Rough figures, taken from calculations and perturbed at random

approximate HSE06 predicts that the La-on-Hf substitution and Sn at a site normally held by Hf on neighbouring sites in m-HfO2 (remark: the host may rearrange around La_Hf–Sn_Hf(+1)) has a location of ε(+2/+1) above the valence band edge of 0.47 eV.